A fitted model's guesses for materials that may not exist (not calculations):

Compound	Method	Remark	Predicted gap with tail states [eV]
amorphous Si49Sc23La18Ti10 oxide	ML-r²SCAN	a learned potential made the glass	3.57
glassy yttrium silicon aluminum oxide (Si/(Y+Si+Al) = 0.41, Al/(Y+Si+Al) = 0.13)	ML-HSE	a learned potential made the glass	5.63
glassy silicon scandium magnesium oxide (Sc/(Si+Sc+Mg) = 0.32, Mg/(Si+Sc+Mg) = 0.15)	ML-r²SCAN	a learned potential made the glass	4.31
glassy SiMgON (25.8 at.% Si, 14.5 at.% Mg, 47.2 at.% O and 12.5 at.% N)	ML-HSE	a learned potential made the glass	4.48